| crystal | symmetry | case | theory | isotope-pure κ_ph at T = 300 K, averaged over directions (BTE, r2SCAN) [W/mK] |
|---|---|---|---|---|
| Cs3CaBiHfTe3 | P2_1/c | temperature: 300 | ML-DFT (r2SCAN) | 0.26 |